Al0.6875Ga0.3125As0.5625P0.4375/HgxCd1−xS (x = 0.3125) interface, strained to In0.0815Ga0.9185As (001) by ML-HSE06 with spin–orbit coupling (remark: this method failed a lab check) => valence-band offset (Al0.6875Ga0.3125As0.5625P0.4375 minus Hg0.3125Cd0.6875S) 0.6 eV
InxAl1−xSb (x = 0.0625)/AlxGa1−xSb (x = 0.0625) interface, strained to In0.875Ga0.125As (001) by ML-HSE06 with spin–orbit coupling (remark: this method failed a lab check) => valence-band offset (In0.0625Al0.9375Sb minus Al0.0625Ga0.9375Sb) -0.4 eV
InxAl1−xP (x = 0.0625)/Al0.0625Ga0.9375As0.5625P0.4375 interface, strained to GaAs0.75P0.25 (001) by ML-HSE06 with spin–orbit coupling (remark: this method failed a lab check) => valence-band offset (In0.0625Al0.9375P minus Al0.0625Ga0.9375As0.5625P0.4375) -0.7 eV
AlxGa1−xN (x = 0.875)/InxGa1−xN (x = 0.0625) interface, strained to ZnO (0001) by ML-HSE06 with spin–orbit coupling (remark: this method failed a lab check) => valence-band offset (Al0.875Ga0.125N minus In0.0625Ga0.9375N) -0.4 eV
Si1−xSnx (x = 0.09375)/AlAs interface, strained to Ge (110) by ML-HSE06 with spin–orbit coupling (remark: this method failed a lab check) => valence-band offset (Si0.90625Sn0.09375 minus AlAs) 0.7 eV
Ge0.875Sn0.125/Si0.6875Ge0.28125Sn0.03125 on Si0.5Ge0.5(001) by ML-HSE06 with spin–orbit coupling (remark: this method failed a lab check) => valence-band offset (Ge0.875Sn0.125 minus Si0.6875Ge0.28125Sn0.03125) 0.9 eV
AlAs/In0.875Ga0.125P on AlAs0.75Sb0.25(001) by ML-HSE06 with spin–orbit coupling (remark: this method failed a lab check) => valence-band offset (AlAs minus In0.875Ga0.125P) 0.0 eV
GaAs1−xSbx (x = 0.6875)/AlAs interface, strained to GaAs (001) by ML-HSE06 with spin–orbit coupling (remark: this method failed a lab check) => valence-band offset (GaAs0.3125Sb0.6875 minus AlAs) 1.5 eV
AlxGa1−xN (x = 0.75)/InxAl1−xN (x = 0.25) interface, strained to AlN (10−10) by ML-HSE06 with spin–orbit coupling (remark: this method failed a lab check) => valence-band offset (Al0.75Ga0.25N minus In0.25Al0.75N) -0.5 eV
Ge/GaAs0.75Sb0.25 on GaAs(001) by ML-HSE06 with spin–orbit coupling (remark: this method failed a lab check) => valence-band offset (Ge minus GaAs0.75Sb0.25) 0.2 eV
InxGa1−xSb (x = 0.4375)/In0.125Al0.875As0.1875Sb0.8125 interface, strained to InAs (001) by ML-HSE06 with spin–orbit coupling (remark: this method failed a lab check) => valence-band offset (In0.4375Ga0.5625Sb minus In0.125Al0.875As0.1875Sb0.8125) 0.6 eV
In0.25Ga0.75As0.75Sb0.25/In0.75Al0.25As0.5625P0.4375 interface, strained to InP (001) by ML-HSE06 with spin–orbit coupling (remark: this method failed a lab check) => valence-band offset (In0.25Ga0.75As0.75Sb0.25 minus In0.75Al0.25As0.5625P0.4375) 0.6 eV
In0.375Ga0.625As0.75P0.25/In0.1875Al0.25Ga0.5625As0.875Sb0.125 on In0.25Al0.75As(001) by ML-HSE06 with spin–orbit coupling (remark: this method failed a lab check) => valence-band offset (In0.375Ga0.625As0.75P0.25 minus In0.1875Al0.25Ga0.5625As0.875Sb0.125) -0.1 eV
InxAl1−xAs (x = 0.4375)/Al0.375Ga0.625As0.4375Sb0.5625 interface, strained to GaAs (001) by ML-HSE06 with spin–orbit coupling (remark: this method failed a lab check) => valence-band offset (In0.4375Al0.5625As minus Al0.375Ga0.625As0.4375Sb0.5625) -0.7 eV
GaAs0.25Sb0.75/GaAs0.5Sb0.5 on GaSb(110) by ML-HSE06 with spin–orbit coupling (remark: this method failed a lab check) => valence-band offset (GaAs0.25Sb0.75 minus GaAs0.5Sb0.5) 0.1 eV
InAs/GaP interface, strained to InP (110) by ML-HSE06 with spin–orbit coupling (remark: this method failed a lab check) => valence-band offset (InAs minus GaP) 0.3 eV
Al0.5Ga0.5As0.875Sb0.125/GaAs1−xPx (x = 0.375) interface, strained to GaAs (110) by ML-HSE06 with spin–orbit coupling (remark: this method failed a lab check) => valence-band offset (Al0.5Ga0.5As0.875Sb0.125 minus GaAs0.625P0.375) 0.1 eV
In0.125Ga0.875As/Al0.0625Ga0.9375Sb on In0.125Al0.875Sb(001) by ML-HSE06 with spin–orbit coupling (remark: this method failed a lab check) => valence-band offset (In0.125Ga0.875As minus Al0.0625Ga0.9375Sb) -0.2 eV
ZnSe1−xTex (x = 0.125)/GaAs1−xPx (x = 0.75) interface, strained to GaAs (001) by ML-HSE06 with spin–orbit coupling (remark: this method failed a lab check) => valence-band offset (ZnSe0.875Te0.125 minus GaAs0.25P0.75) -0.4 eV
InxAl1−xP (x = 0.75)/Si0.5Ge0.40625Sn0.09375 interface, strained to InP (001) by ML-HSE06 with spin–orbit coupling (remark: this method failed a lab check) => valence-band offset (In0.75Al0.25P minus Si0.5Ge0.40625Sn0.09375) -0.8 eV
InxGa1−xAs (x = 0.3125)/GaP1−xSbx (x = 0.5) interface, strained to InP (001) by ML-HSE06 with spin–orbit coupling (remark: this method failed a lab check) => valence-band offset (In0.3125Ga0.6875As minus GaP0.5Sb0.5) -0.2 eV
In0.5625Al0.4375As0.375Sb0.625/CdS1−xTex (x = 0.3125) interface, strained to InP (001) by ML-HSE06 with spin–orbit coupling (remark: this method failed a lab check) => valence-band offset (In0.5625Al0.4375As0.375Sb0.625 minus CdS0.6875Te0.3125) 1.1 eV
Zn0.5Cd0.5Se0.9375Te0.0625/Al0.0625Ga0.9375As0.5Sb0.5 interface, strained to InP (001) by ML-HSE06 with spin–orbit coupling (remark: this method failed a lab check) => valence-band offset (Zn0.5Cd0.5Se0.9375Te0.0625 minus Al0.0625Ga0.9375As0.5Sb0.5) -1.1 eV
AlP1−xSbx (x = 0.5625)/In0.3125Al0.6875As0.875Sb0.125 interface, strained to InAs (001) by ML-HSE06 with spin–orbit coupling (remark: this method failed a lab check) => valence-band offset (AlP0.4375Sb0.5625 minus In0.3125Al0.6875As0.875Sb0.125) 0.0 eV